Estimates for ideal, clean interfaces

When a hexagonal thallium(10-10)/cubic sodium(110) stack is calculated with ML-predicted r²SCAN+rVV10, the interfacial work of separation is 0.8 J m-2.

When a rhombohedral PdCoO2(01-12)/tetragonal chromium dioxide (100) stack is calculated with ML-predicted r²SCAN+rVV10, the interfacial work of separation is 1.81 J m-2.

When a trigonal discandium carbide (0001)/trigonal tin diselenide (0001) stack is calculated with ML-predicted r²SCAN+rVV10 (remark: this method failed a lab check: work of separation), the interfacial work of separation is 3.12 J m-2.

When a cubic niobium iron antimonide (110)/tetragonal lutetium phosphate (100) stack is calculated with ML-predicted r²SCAN+rVV10, the interfacial work of separation is 1.21 J m-2.

When a tetragonal diiron boride (101)/hexagonal yttrium fluorosulfide (0001) stack is calculated with ML-predicted r²SCAN+rVV10 (remark: this method failed a lab check: work of separation), the interfacial work of separation is 0.74 J m-2.

We ran ML-predicted r²SCAN+rVV10 on R-3m PdCoO2(01-12) on Im-3m Li(100) and found that its interfacial work of separation is 2.55 J m-2.

We ran ML-predicted r²SCAN+rVV10 on Fm-3m YP(100) on P21/m HfTe3(001) and found that its interfacial work of separation is 0.77 J m-2.

When F-43m BeS(100) on Aea2 Si2CN4(100) is calculated with ML-predicted r²SCAN+rVV10, the interfacial work of separation is 1.63 J m-2.

When P6/mmm TaB2(10-11) on R-3m RbNdSe2(10-11) is calculated with ML-predicted r²SCAN+rVV10 (remark: this method failed a lab check: work of separation), the interfacial work of separation is 0.62 J m-2.

When an orthorhombic copper germanide (001)/cubic YPd3(111) stack is calculated with ML-predicted r²SCAN+rVV10, the interfacial work of separation is 2.77 J m-2.

When a cubic V3Sb(100)/cubic platinum(100) stack is calculated with ML-predicted r²SCAN+rVV10, the interfacial work of separation is 5.29 J m-2.

When Fd-3m YNi2(110) on I4/mmm In(001) is calculated with ML-predicted r²SCAN+rVV10, the interfacial work of separation is 2.63 J m-2.

When Fd-3m LaRu2(110) on P4/nmm Bi2OS2(001) is calculated with ML-predicted r²SCAN+rVV10 (remark: this method failed a lab check: work of separation), the interfacial work of separation is 2.25 J m-2.

We ran ML-predicted r²SCAN+rVV10 on an orthorhombic Ir2Si(010)/cubic cadmium telluride (110) stack (remark: this method failed a lab check: work of separation) and found that its interfacial work of separation is 1.36 J m-2.

When an iron(110) coating on molybdenum dioxide (100) (tugarinovite structure) is calculated with ML-predicted r²SCAN+rVV10 (remark: this method has passed no lab check, and failed one on pairs that react), the interfacial work of separation is 2.62 J m-2.

We ran ML-predicted r²SCAN+rVV10 on Fm-3m Al(111) on P4/nmm PbBrF(001) (remark: this method failed a lab check: work of separation) and found that its interfacial work of separation is 0.28 J m-2.

We ran ML-predicted r²SCAN+rVV10 on a tetragonal Nb4O5(100)/hexagonal niobium diboride (0001) stack and found that its interfacial work of separation is 3.84 J m-2.

We ran ML-predicted r²SCAN+rVV10 on a tetragonal NbPd3(112)/tetragonal barium orthoplumbate (110) stack (remark: this method failed a lab check: work of separation) and found that its interfacial work of separation is 2.87 J m-2.

When a tetragonal CoPt(001)/hexagonal Ti2AlN(10-10) stack is calculated with ML-predicted r²SCAN+rVV10, the interfacial work of separation is 3.07 J m-2.

We ran ML-predicted r²SCAN+rVV10 on a cubic thorium monotelluride (100)/hexagonal LaZn5(0001) stack and found that its interfacial work of separation is 2.85 J m-2.

We ran ML-predicted r²SCAN+rVV10 on Cmcm YGe(111) on Pnma PdGe(011) and found that its interfacial work of separation is 1.82 J m-2.

We ran ML-predicted r²SCAN+rVV10 on a cubic indium monotelluride (110)/cubic cobalt monosilicide (110) stack and found that its interfacial work of separation is 1.44 J m-2.

We ran ML-predicted r²SCAN+rVV10 on a cubic erbium arsenide (100)/tetragonal strontium disulfide (001) stack (remark: this method failed a lab check: work of separation) and found that its interfacial work of separation is 0.84 J m-2.

When Fm-3m MnSe(100) on I4/mmm BaO2(001) is calculated with ML-predicted r²SCAN+rVV10, the interfacial work of separation is 1.05 J m-2.

We ran ML-predicted r²SCAN+rVV10 on Pm-3n Mo3Ge(100) on Fm-3m HgPo(100) and found that its interfacial work of separation is 2.58 J m-2.

We ran ML-predicted r²SCAN+rVV10 on a cubic PdGa(100)/indium monoselenide (0001) [P63/mmc] stack (remark: this method failed a lab check: work of separation) and found that its interfacial work of separation is 0.55 J m-2.

We ran ML-predicted r²SCAN+rVV10 on a tetragonal manganese aluminum (201)/monoclinic lanthanum oxyorthosilicate (100) stack (remark: this method failed a lab check: work of separation) and found that its interfacial work of separation is 1.31 J m-2.

When an orthorhombic indium monosulfide (010)/trigonal AgScSe2(0001) stack is calculated with ML-predicted r²SCAN+rVV10, the interfacial work of separation is 0.77 J m-2.

We ran ML-predicted r²SCAN+rVV10 on Cmc21 MoP2(021) on I4/mmm NbGa3(001) and found that its interfacial work of separation is 2.66 J m-2.

When a cubic terbium arsenide (100)/tetragonal lanthanum oxyfluoride (100) stack is calculated with ML-predicted r²SCAN+rVV10 (remark: this method failed a lab check: work of separation), the interfacial work of separation is 0.82 J m-2.

When a cubic PrHg(100)/hexagonal Zr5Al3C(10-10) stack is calculated with ML-predicted r²SCAN+rVV10, the interfacial work of separation is 2.45 J m-2.

When a cubic tetrairon nitride (111)/cubic copper(111) stack is calculated with ML-predicted r²SCAN+rVV10, the interfacial work of separation is 3.61 J m-2.